Estimates from a network trained on simulations for real and hypothetical materials (not first-principles results):

ML-r2SCAN+rVV10 gives NaI(100) deposited on La₄Ti₃O₁₂(10-14) (remark: this method failed a lab check) a work of separation of 0.6 J/m².